Predictions of a model fitted to DFT (not first-principles results):

ML-r2SCAN+D3 predicts that a-Ga₁₄Ge₈₆ (remark: a learned potential made the glass) has a formation energy of -0.21 eV atom⁻¹.